Predictions of a model fitted to DFT for real and hypothetical materials

ML-r2SCAN meta-GGA gives the (133) surface of Ge3Bi5 in Fdd2 a specific surface energy of 0.30 J m-2. ML-DFT-LDA gives cementite-type Co₃C (101) a specific surface energy of 2.75 J m-2. ML-r2SCAN meta-GGA gives ZnB₄O₆(OH)₂ (001) in P2₁ a specific surface energy of 0.65 J m-2. ML-r2SCAN meta-GGA gives the (010) surface of KCaMg5AlGeS10 in P-1 a specific surface energy of 0.39 J m-2. ML-r2SCAN meta-GGA predicts that Zr₂SiAl₃ (0001) in R3̄m has a specific surface energy of 1.71 J m-2. ML-r2SCAN meta-GGA gives BaZrO₃ (110) in Pm3̄m a specific surface energy of 1.37 J m-2. ML-r2SCAN meta-GGA predicts that the (111) surface of Au3In4 in C2/m has a specific surface energy of 0.65 J m-2. ML-r2SCAN meta-GGA gives the (110) surface of ScNb15Si12Au13 in C2/m a specific surface energy of 1.67 J m-2. ML-r2SCAN meta-GGA gives TiNb₅C₅ (010) in C2/m a specific surface energy of 1.80 J m-2. ML-r2SCAN meta-GGA gives Pb₆GeO₈ (210) in F4̄3m a specific surface energy of 0.36 J m-2. ML-r2SCAN+rVV10 gives KTa₃O₈ (001) in Cmcm a specific surface energy of 0.48 J m-2. ML-r2SCAN meta-GGA gives the (103) surface of YAg2Sn2 in I4/mmm a specific surface energy of 0.63 J m-2. ML-r2SCAN meta-GGA gives Ti₄V₇Ni₂Ge₈ (001) in P4/mmm a specific surface energy of 1.78 J m-2. ML-r2SCAN meta-GGA predicts that the (001) surface of BeGa2GeN4 in I-42m has a specific surface energy of 2.72 J m-2. ML-r2SCAN meta-GGA gives the (0001) surface of Ni3H in P63/mmc a specific surface energy of 1.62 J m-2. ML-r2SCAN+rVV10 predicts that Ta₃HfB (100) in Cmcm has a specific surface energy of 3.02 J m-2.